## BaSr2CaO4 [P-6m2], (11-20) surface
ML-r²SCAN results
IP: 3.4 eV

## Mg<sub>3</sub>P<sub>2</sub>(110)/CaGeN<sub>2</sub>(001)
ML-r2SCAN+rVV10 with HSE06 band edges results
valence-band offset (Mg<sub>3</sub>P<sub>2</sub> minus CaGeN<sub>2</sub>): 0.4 eV

## rhombohedral MnZr<sub>3</sub>S<sub>6</sub> [No. 146], migration of the S interstitial, path: the easiest
ML-r2SCAN on a learned potential's paths results
migration barrier: 0.7 eV

## Fe2DySi2 [I4/mmm, #139], (0 0 1) facet
ML-r²SCAN results
work function Φ: 2.6 eV

## (Rb,Ta)O<sub>x</sub>-inserted amorphous SiO<sub>2</sub>/HfO<sub>2</sub> (inserted cations: 50% Rb, 50% Ta)
ML-r²SCAN results
remark: a learned potential made the glass; this method failed a lab check; the HfO2 is largely crystalline
threshold voltage shift: -1.18 V

## WB<sub>2</sub>(10-12)/InGaAs<sub>2</sub>(001) [zincblende (100)] interface
ML-r2SCAN+rVV10 with HSE06 band edges results
remark: this method failed a lab check
n-type Schottky barrier: 0.1 eV

## cubic Bi<sub>2</sub>Pd<sub>2</sub>O<sub>7</sub> [No. 227]
ML-r2SCANh results
predicted E<sub>g</sub>: 1.3 eV

## monoclinic Cs<sub>3</sub>GaSe<sub>3</sub> [No. 12], at 300 K
ML-r²SCAN results
isotopically pure κ<sub>ph</sub>: 0.3 W/(m·K)